Machine-learning estimates, not calculations

Pd<sub>3</sub>S (001)/chromium (100) stack by ML-estimated r²SCAN+rVV10 -> work of separation (WoS) 3.5 J/m^2
diplatinum silicide (101)/molybdenum (110) stack by ML-estimated r²SCAN+rVV10 -> work of separation (WoS) 3.88 J/m^2
YGa<sub>2</sub> (0001)/CaGe<sub>2</sub>O<sub>5</sub> (10-1) stack by ML-estimated r²SCAN+rVV10 (remark: this method failed a lab check: work of separation) -> work of separation (WoS) 3.26 J/m^2
potassium bromide (100)/ruthenium monosilicide (110) stack by ML-estimated r²SCAN+rVV10 -> work of separation (WoS) 0.36 J/m^2
SmRh (110)/chromium dioxide (101) stack by ML-estimated r²SCAN+rVV10 -> work of separation (WoS) 3.45 J/m^2
diplatinum silicide (112)/lanthanum oxychloride (001) stack by ML-estimated r²SCAN+rVV10 (remark: this method failed a lab check: work of separation) -> work of separation (WoS) 0.38 J/m^2
Pd<sub>7</sub>Se<sub>2</sub> (100)/titanium (0001) stack by ML-estimated r²SCAN+rVV10 -> work of separation (WoS) 4.41 J/m^2
ruthenium ditelluride (110)/SiC<sub>2</sub>N<sub>4</sub> (110) stack by ML-estimated r²SCAN+rVV10 -> work of separation (WoS) 0.72 J/m^2
YbIn (110)/praseodymium hexaboride (111) stack by ML-estimated r²SCAN+rVV10 -> work of separation (WoS) 1.8 J/m^2
Nb<sub>2</sub>AlC (0001)/BaNb<sub>7</sub>O<sub>9</sub> (001) stack by ML-estimated r²SCAN+rVV10 -> work of separation (WoS) 2.25 J/m^2
PmPo (100)/4H silicon carbide (11-20) stack by ML-estimated r²SCAN+rVV10 (remark: this method failed a lab check: work of separation) -> work of separation (WoS) 1.64 J/m^2
ruthenium dioxide (110)/Ta<sub>3</sub>Al<sub>2</sub>C (100) stack by ML-estimated r²SCAN+rVV10 -> work of separation (WoS) 4.4 J/m^2